{"compound": "Nd2GeF2", "space_group": "P-3m1", "method": "ML-r²SCAN+rVV10", "isotropic average of the lattice thermal conductivity tensor at 300 K without isotopic disorder (phonon Boltzmann equation, r2SCAN meta-GGA) [W m⁻¹ K⁻¹]": 5.6}
{"compound": "Tl6TeSe12", "space_group": "Pm-3n, no. 223", "system": "at 300 K", "method": "ML-DFT (r2SCAN)", "lattice thermal conductivity κl in the absence of isotopic disorder [W m⁻¹ K⁻¹]": 0.37}
{"compound": "BaGaTaO5", "space_group": "C2/c, no. 15", "method": "ML-DFT (r2SCAN)", "isotropic average of the lattice thermal conductivity tensor at 300 K without isotopic disorder (phonon Boltzmann equation, r2SCAN meta-GGA) [W m⁻¹ K⁻¹]": 4.7}
{"compound": "Sr4Cu2Pd3Ru3O18", "space_group": "C2/m", "system": "at 300 K", "method": "ML-DFT (r2SCAN)", "lattice thermal conductivity κl in the absence of isotopic disorder [W m⁻¹ K⁻¹]": 5.8}
{"compound": "Al7In4Sb5As6", "space_group": "Pmc2_1, no. 26", "system": "temperature: 300", "method": "ML-DFT (r2SCAN)", "isotropic average of the lattice thermal conductivity tensor at 300 K without isotopic disorder (phonon Boltzmann equation, r2SCAN meta-GGA) [W m⁻¹ K⁻¹]": 11.3}
{"compound": "Ba2SrTeO6", "space_group": "I4/m", "system": "at 300 K", "method": "ML-DFT (r2SCAN)", "lattice thermal conductivity κl in the absence of isotopic disorder [W m⁻¹ K⁻¹]": 1.05}
{"compound": "SrH2", "space_group": "Pnma, no. 62", "method": "ML-DFT (r2SCAN)", "isotropic average of the lattice thermal conductivity tensor at 300 K without isotopic disorder (phonon Boltzmann equation, r2SCAN meta-GGA) [W m⁻¹ K⁻¹]": 9.2}
{"compound": "LiEr3Sb3C2O14", "space_group": "P-1, no. 2", "system": "at 300 K", "method": "ML-DFT (r2SCAN)", "lattice thermal conductivity κl in the absence of isotopic disorder [W m⁻¹ K⁻¹]": 1.65}
{"compound": "Hf2GeO6", "space_group": "I41/a", "system": "at 300 K", "method": "ML-DFT (r2SCAN)", "lattice thermal conductivity κl in the absence of isotopic disorder [W m⁻¹ K⁻¹]": 7.0}
{"compound": "In7AsP6", "space_group": "R3", "system": "at 300 K", "method": "ML-r²SCAN+rVV10", "lattice thermal conductivity κl in the absence of isotopic disorder [W m⁻¹ K⁻¹]": 35}
{"compound": "Ca2Zn3Te4O", "space_group": "C2, no. 5", "method": "ML-DFT (r2SCAN)", "isotropic average of the lattice thermal conductivity tensor at 300 K without isotopic disorder (phonon Boltzmann equation, r2SCAN meta-GGA) [W m⁻¹ K⁻¹]": 1.17}
{"compound": "Ni2Se3O8", "space_group": "C2/c", "system": "at 300 K", "method": "ML-r²SCAN+U", "lattice thermal conductivity κl in the absence of isotopic disorder [W m⁻¹ K⁻¹]": 3.4}
{"compound": "Li2HfN2", "space_group": "P-3m1, no. 164", "system": "at 300 K", "method": "ML-DFT (r2SCAN)", "lattice thermal conductivity κl in the absence of isotopic disorder [W m⁻¹ K⁻¹]": 13.4}
{"compound": "BeIn2S4", "space_group": "I-42m, no. 121", "system": "at 300 K", "method": "ML-DFT (r2SCAN)", "lattice thermal conductivity κl in the absence of isotopic disorder [W m⁻¹ K⁻¹]": 10.1}
{"compound": "Mg2SiSnSbN5", "space_group": "I-4", "system": "temperature: 300", "method": "ML-DFT (r2SCAN)", "isotropic average of the lattice thermal conductivity tensor at 300 K without isotopic disorder (phonon Boltzmann equation, r2SCAN meta-GGA) [W m⁻¹ K⁻¹]": 20.9}
{"compound": "Ba2Te2Pd2Cl3O6F", "space_group": "R3m, no. 160", "system": "at 300 K", "method": "ML-DFT (r2SCAN)", "lattice thermal conductivity κl in the absence of isotopic disorder [W m⁻¹ K⁻¹]": 0.83}